| crystal | space group | theory | result |
|---|---|---|---|
| lanthanum triiodide | P3̄c1, #165 | ML-r²SCAN0 | mass density 4.71 g/cm3 |
| Fr3RbF4 | Cmmm | ML-r²SCAN shifted to the HSE06 gap | refractive index in the long-wavelength limit 1.539 |